Surrogate-model predictions

ML-r2SCAN+rVV10 gives Pca21 ZrO2 (100) deposited on Pca21 HfO2 (100) a work of interfacial separation of 3.39 J m⁻².
ML-r2SCAN+rVV10 predicts that I-42d AgInS2 (110) deposited on R-3m LiRhO2 (10-14) has a work of interfacial separation of 1.24 J m⁻².